Approximate values from a learned model for known or invented materials (not calculations):

1. amorphous Si43Fe42B15 oxynitride with 31% N: ML-r2SCAN+rVV10 (remark: a learned potential made the glass) E-modulus 99 GPa
2. GaSb4 (R-3m): ML-rev-vdW-DF2 predicted band gap 0.0 eV
3. monoclinic CuSe2 (C2/c): ML-DFT-r2SCAN predicted band gap 0.0 eV
4. (001) monoclinic SrAgScSe3 surface (P21/m): ML-DFT-r2SCAN ionisation energy 5.3 eV
5. monoclinic Sr2Ti3O8 (C2/m), substitutional Co on the Ti site (Co(Ti)): ML-DFT-HSE06 (remark: further charges may be stable) transition level ε(0/+) measured from the VBM 0.6 eV
6. Li3MgBiTe (R3m), (10-14) surface: ML-r2SCAN+rVV10 surface energy σ 0.5 J/m2
7. trigonal Ti4Re5Bi2C2N2 (P-3m1): ML-DFT-r2SCAN predicted band gap 0.0 eV
8. orthorhombic Cs2TiO(As2O7) (P212121): ML-DFT-HSE06 predicted band gap 5.4 eV
9. junction between Al0.1875In0.8125P and In0.3125Ga0.6875As0.5Sb0.5, strained to InP (001): ML-HSE06+SOC (remark: this method failed a lab check) barrier height for electrons going from In0.8125Al0.1875P to In0.3125Ga0.6875As0.5Sb0.5 -0.2 eV
10. (0001) hexagonal Ti5LaBi3 surface (P63/mcm): ML-DFT-r2SCAN surface energy σ 1.0 J/m2
11. orthorhombic GaFe2Ni2Pd (Pnma), Ga–Pd exchange defect, charge: 0: ML-DFT-r2SCAN close anti-site pair energy 0.3 eV
12. amorphous La2O3 on Ga2AsSb: ML-r2SCAN with hybrid band edges (remark: a learned potential made the glass; this method failed a lab check) barrier height for electrons going from Ga2AsSb to La2O3 2.4 eV
13. amorphous Si0.54Sc0.46O1.138N0.421: ML-DFT-r2SCAN (remark: a learned potential made the glass) predicted band gap including tail states 3.2 eV
14. triclinic CoAs3(PO4)6 (P1): ML-DFT-HSE06 predicted band gap 3.0 eV
15. amorphous 48SiO2-40.2SrO-8.4P2O5-3.4B2O3 (mol%): ML-DFT-r2SCAN (remark: a learned potential made the glass) static dielectric constant ε_0 7.4
16. HfPt3/Ga2AsSb(110) contact: ML-DFT-r2SCAN specific interfacial energy 0.9 J/m2
17. amorphous In53Si23Sn14Zn10 oxide: ML-DFT-r2SCAN (remark: a learned potential made the glass) static dielectric constant ε_0 13
18. tetragonal Ca2GeO4 (I4/mmm), substitutional Li on the Ca site (Li(Ca)): ML-r2SCAN with HSE06 band edges (remark: further charges may be stable) transition level ε(-/0) measured from the VBM 1.1 eV
19. Bi(0001) on Y2O3(110) (bixbyite structure): ML-r2SCAN+rVV10 (remark: this method failed a lab check) work of separation (WoS) 0.5 J/m2
20. SrMg2TcN4 (Pmn21): ML-DFT-HSE06 predicted band gap 1.2 eV
21. In0.25Ga0.75As0.0625Sb0.9375/CdTe on Cd0.3125Mg0.6875Se0.5Te0.5(001): ML-HSE06+SOC (remark: this method failed a lab check) barrier height for electrons going from In0.25Ga0.75As0.0625Sb0.9375 to CdTe 0.3 eV
22. amorphous 82Bi2O3·10Al2O3·8In2O3: ML-r2SCAN+rVV10 (remark: a learned potential made the glass) gravimetric density 7.9 g/cm3
23. (101) triclinic SnSiS3 surface (P1): ML-DFT-r2SCAN ionisation energy 5.8 eV
24. hexagonal TiMn3N4 (P63/mmc): ML-DFT-r2SCAN predicted band gap 0.0 eV